Estimates for ideal, clean interfaces

| Formula | Method | Remark | Work of separation [J m⁻²] |
|---|---|---|---|
| PdHg(101)/Ag₂ZnSiS₄(010) junction | ML-predicted r2SCAN+rVV10 | this method failed a lab check: work of separation | 0.8 |
| NbAs₂(20-1)/MgMoO₄(110) junction | ML-predicted r2SCAN+rVV10 | this method failed a lab check: work of separation | 0.4 |
| P21/m ZrTe3(001) on Pnma Sr3GeO(100) | ML-predicted r2SCAN+rVV10 | this method failed a lab check: work of separation | 1.1 |
| NaHF₂(01-12)/InGaP₂(100) [zincblende (110)] junction | ML-predicted r2SCAN+rVV10 | - | 0.4 |
| Ti₂C(111)/WS₂(0001) junction | ML-predicted r2SCAN+rVV10 | this method failed a lab check: work of separation | 2.9 |
| P63/mmc NbSe2(0001) on P-3m1 PdTe2(0001) | ML-predicted r2SCAN+rVV10 | - | 0.4 |
| Pm-3m SrTl(100) on P-43m Cu3TaSe4(100) | ML-predicted r2SCAN+rVV10 | this method failed a lab check: work of separation | 1.6 |
| monoclinic MoTe₂(001)/SrZn₂P₂(0001) junction | ML-predicted r2SCAN+rVV10 | this method failed a lab check: work of separation | 0.4 |